compound, symmetry, system, method, result
monoclinic Ge₂Li₈O₇S, P2₁/m, -, ML-HSE06, estimated E_gap 4.85 eV
Lu2In3P5, R-3m, (0001) surface, ML-r2SCAN+rVV10, work function 4.92 eV
trigonal AlCuMg₂S₄, P31m, -, ML-r2SCANh, optical permittivity ε_opt 4.60
trigonal AgAu₃Ge₄La₂, P3m1, -, ML-r²SCAN, enthalpy of formation -0.58 eV atom⁻¹